Neural-network predictions for real and hypothetical materials.

C49 ZrSi2(001)/trigonal SrZn2P2(0001) by ML-r²SCAN+rVV10 => minimum interfacial distance 2.38 Å
P63/mmc Co(0001) on P21/c HfO2(10-1) by ML-r²SCAN+rVV10 => minimum interfacial distance 1.97 Å